Estimates, from a fitted model

# ML-estimated E_g^dir [eV]; ML-estimated band gap E_g [electron-volts]
Ga₄C₄Si (P6₃mc): 2.67, 2.06
Y₂Se₃: 2.12, 2.22
Er₈Cr₂S₁₅: 1.51, 1.42
ZnSiAu₂Se₄: 1.68, 1.80
Zn3SbN: 0.76, 0.54
K₂AgBiBr₃.₁₈I₂.₈₂: 2.38, 2.07
Te₀.₂₆Se₀.₇₄: 1.29, 1.36
Na₃YP₂O₈: 7.11, 7.20
La₁.₆₂Fe₀.₃₈O₃: 3.38, 2.94
Ge₄Te₂O (Fd3̄m): 0.67, 0.71
Cu₂PtGeSe₄: 0.81, 0.99
PbS₀.₉₉₇Br₀.₀₀₃: 0.83, 0.41
AlSe (P6̄m2): 3.01, 2.33
CaZn₃O₆: 4.01, 3.43
Sr₄Ce₂V₄O₁₇: 2.55, 2.07
HoTlTe₂: 1.44, 0.98
GdMgTe₃Cu: 1.27, 1.18
Al₀.₁Ga₁.₉O₃: 5.23, 5.06
TiIrSe: 0.83, 0.54
Bi₀.₉₆Sn₀.₀₄TeBr: 0.95, 0.59
HNaSe: 3.65, 3.58
La₀.₈Bi₁.₂S₃ (C2/m): 1.52, 1.08
Li2PtC2: 1.26, 1.18
NiAl₀.₄Ga₁.₆O₄: 4.27, 3.94
Sr₃Ge₂F₁₀: 6.77, 5.65
Cd₀.₇Cu₀.₃O (Fm3̄m): 1.81, 1.71
In₀.₉₅AgGe₀.₀₅O₂: 2.81, 2.96
La₀.₈Sc₀.₂CoO₃: 1.77, 0.75
In₂I₄O₁₃: 4.50, 4.18
Sc₂Ga₆Ni₃P₂Se₂₀: 1.48, 1.35
NaLaAs₂Se₆: 1.76, 1.53
BaNiSe2 (P4/nmm): 0.63, 0.49